All values below are estimates from a machine-learned model of what the named method would give, not calculations or measurements. Some random noise has been added.

If you need the dopant segregation energy for a single P atom replacing Si at the Sn (white tin)/Si(111) interface (remark: an idealized interface), ML-predicted r2SCAN gives about -0.8 eV.
The table lists the ML-predicted r2SCAN segregation energy (dopant energy at the best interface site minus that inside the semiconductor) for a substitutional B atom at the interface between Ir2Si and Ge(111) (remark: an idealized interface) as -0.7 eV.
Here the segregation energy (best interface site versus semiconductor bulk, negative values favour pile-up) for a single Co interstitial at the interface of Si(110) with an overlayer of Ru (remark: an idealized interface) is given by ML-predicted r2SCAN as -3.3 eV.
[ML-predicted r2SCAN] The best-site segregation energy for Li at an interstitial site located at the SiGe(001)/NiSi2 boundary (remark: an idealized interface) is -1.1 eV.
Property: interfacial dopant segregation energy; system: the Sc_i defect in the interfacial region of amorphous Ga2O3/Si(001) (remark: an idealized interface; a learned potential made the glass); ML-predicted r2SCAN value: about -3.56 eV.
The ML-predicted r2SCAN data give the dopant segregation energy (positive if the dopant prefers the semiconductor interior to every interface site) for an interface between Ir and Ge(001) containing one Ga atom in place of a host Ge atom (remark: an idealized interface) as -0.3 eV.
